{"formula": "film of gold (001) on yttrium orthovanadate (100) (zircon structure)", "xc": "ML-r2SCAN+rVV10", "remark": "this method failed a lab check", "reversible work per unit area to separate the interface into two free surfaces [J/m2]": 0.6}
{"formula": "film of bismuth (0001) on Ti-terminated titanium tin carbide (0001) (211 MAX structure)", "xc": "ML-r2SCAN+rVV10", "remark": "this method failed a lab check", "reversible work per unit area to separate the interface into two free surfaces [J/m2]": 2.0}
{"formula": "Os(0001) on Y2O3(110) (bixbyite structure)", "xc": "ML-r2SCAN+rVV10", "remark": "this method failed a lab check", "reversible work per unit area to separate the interface into two free surfaces [J/m2]": 1.5}
{"formula": "film of cerium (001) on magnesium oxide (001) (rock salt structure)", "xc": "ML-r2SCAN+rVV10", "remark": "this method failed a lab check", "reversible work per unit area to separate the interface into two free surfaces [J/m2]": 0.8}
{"formula": "film of ruthenium aluminide (110) on VSi-terminated trivanadium silicide (001) (A15 structure)", "xc": "ML-r2SCAN+rVV10", "remark": "this method failed a lab check", "reversible work per unit area to separate the interface into two free surfaces [J/m2]": 4.6}
{"formula": "Au(001) on KBr(001) (rock salt structure)", "xc": "ML-r2SCAN+rVV10", "remark": "this method failed a lab check", "reversible work per unit area to separate the interface into two free surfaces [J/m2]": 0.4}
{"formula": "film of gallium (010) on tantalum hemicarbide (01−11) (anti-CdI2 structure)", "xc": "ML-r2SCAN+rVV10", "remark": "this method failed a lab check", "reversible work per unit area to separate the interface into two free surfaces [J/m2]": 2.7}
{"formula": "film of molybdenum (110) on lanthanum gallate (100) (orthorhombic perovskite structure)", "xc": "ML-r2SCAN+rVV10", "remark": "this method failed a lab check", "reversible work per unit area to separate the interface into two free surfaces [J/m2]": 2.3}
{"formula": "film of ruthenium (0001) on B-terminated zirconium diboride (0001) (aluminium diboride structure)", "xc": "ML-r2SCAN+rVV10", "remark": "this method failed a lab check", "reversible work per unit area to separate the interface into two free surfaces [J/m2]": 5.7}
{"formula": "Tl(0001) on W5Si3(101) (W5Si3 structure)", "xc": "ML-r2SCAN+rVV10", "remark": "this method failed a lab check", "reversible work per unit area to separate the interface into two free surfaces [J/m2]": 1.7}
{"formula": "Sn(100) on N-ended Ta2N(0001) (ε-Fe2N structure)", "xc": "ML-r2SCAN+rVV10", "remark": "this method failed a lab check", "reversible work per unit area to separate the interface into two free surfaces [J/m2]": 0.9}
{"formula": "film of nickel monoaluminide (110) on niobium pentoxide (110) (B-type pentoxide structure)", "xc": "ML-r2SCAN+rVV10", "remark": "this method failed a lab check", "reversible work per unit area to separate the interface into two free surfaces [J/m2]": 1.0}
{"formula": "film of titanium nitride (001) on beryllium aluminate (101) (olivine structure)", "xc": "ML-r2SCAN+rVV10", "remark": "this method failed a lab check", "reversible work per unit area to separate the interface into two free surfaces [J/m2]": 1.3}
{"formula": "film of titanium nitride (001) on tantalum disilicide (11−21) (C40 structure)", "xc": "ML-r2SCAN+rVV10", "remark": "this method failed a lab check", "reversible work per unit area to separate the interface into two free surfaces [J/m2]": 2.0}
{"formula": "film of antimony (0001) on magnesium orthosilicate (100) (olivine structure)", "xc": "ML-r2SCAN+rVV10", "remark": "this method failed a lab check", "reversible work per unit area to separate the interface into two free surfaces [J/m2]": 0.4}
{"formula": "Pb(001) on Zr-ended SrZrO3(101) (orthorhombic perovskite structure)", "xc": "ML-r2SCAN+rVV10", "remark": "this method failed a lab check", "reversible work per unit area to separate the interface into two free surfaces [J/m2]": 0.5}
{"formula": "film of platinum (111) on dititanium nitride (101) (anti-rutile structure)", "xc": "ML-r2SCAN+rVV10", "remark": "this method failed a lab check", "reversible work per unit area to separate the interface into two free surfaces [J/m2]": 4.5}
{"formula": "CuZn(110) on Pt2Si(100) (ThH2 structure)", "xc": "ML-r2SCAN+rVV10", "remark": "this method failed a lab check", "reversible work per unit area to separate the interface into two free surfaces [J/m2]": 3.0}
{"formula": "film of zinc (0001) on Mo-terminated trimolybdenum silicide (001) (A15 structure)", "xc": "ML-r2SCAN+rVV10", "remark": "this method failed a lab check", "reversible work per unit area to separate the interface into two free surfaces [J/m2]": 2.7}
{"formula": "film of rhodium (111) on zirconium carbide (001) (rock salt structure)", "xc": "ML-r2SCAN+rVV10", "remark": "this method failed a lab check", "reversible work per unit area to separate the interface into two free surfaces [J/m2]": 3.6}
{"formula": "Ni(001) on C(001) (diamond structure)", "xc": "ML-r2SCAN+rVV10", "remark": "this method failed a lab check", "reversible work per unit area to separate the interface into two free surfaces [J/m2]": 4.1}
{"formula": "film of gallium (010) on Ti-terminated titanium tin carbide (0001) (211 MAX structure)", "xc": "ML-r2SCAN+rVV10", "remark": "this method failed a lab check", "reversible work per unit area to separate the interface into two free surfaces [J/m2]": 3.7}
{"formula": "film of tungsten (110) on TiAl-terminated Ti3AlC (111) (antiperovskite structure)", "xc": "ML-r2SCAN+rVV10", "remark": "this method failed a lab check", "reversible work per unit area to separate the interface into two free surfaces [J/m2]": 5.6}
{"formula": "film of silver (111) on ruthenium dioxide (110) (rutile structure)", "xc": "ML-r2SCAN+rVV10", "remark": "this method failed a lab check", "reversible work per unit area to separate the interface into two free surfaces [J/m2]": 1.5}
{"formula": "film of iron (110) on zirconium carbide (001) (rock salt structure)", "xc": "ML-r2SCAN+rVV10", "remark": "this method failed a lab check", "reversible work per unit area to separate the interface into two free surfaces [J/m2]": 3.1}
{"formula": "film of strontium (001) on Hf-terminated hafnium diboride (0001) (aluminium diboride structure)", "xc": "ML-r2SCAN+rVV10", "remark": "this method failed a lab check", "reversible work per unit area to separate the interface into two free surfaces [J/m2]": 1.7}
{"formula": "film of tungsten (110) on molybdenum trioxide (100) (molybdite structure)", "xc": "ML-r2SCAN+rVV10", "remark": "this method failed a lab check", "reversible work per unit area to separate the interface into two free surfaces [J/m2]": 2.5}
{"formula": "Sc(0001) on RuSi(110) (caesium chloride structure)", "xc": "ML-r2SCAN+rVV10", "remark": "this method failed a lab check", "reversible work per unit area to separate the interface into two free surfaces [J/m2]": 3.9}
{"formula": "film of AgMg (110) on B-terminated vanadium diboride (0001) (aluminium diboride structure)", "xc": "ML-r2SCAN+rVV10", "remark": "this method failed a lab check", "reversible work per unit area to separate the interface into two free surfaces [J/m2]": 2.8}
{"formula": "film of tin (100) on sodium fluoride (110) (rock salt structure)", "xc": "ML-r2SCAN+rVV10", "remark": "this method failed a lab check", "reversible work per unit area to separate the interface into two free surfaces [J/m2]": 0.4}
{"formula": "film of gold (111) on Ti-terminated Ti2GaC (0001) (211 MAX structure)", "xc": "ML-r2SCAN+rVV10", "remark": "this method failed a lab check", "reversible work per unit area to separate the interface into two free surfaces [J/m2]": 4.3}
{"formula": "AgMg(110) on TiN(001) (rock salt structure)", "xc": "ML-r2SCAN+rVV10", "remark": "this method failed a lab check", "reversible work per unit area to separate the interface into two free surfaces [J/m2]": 1.3}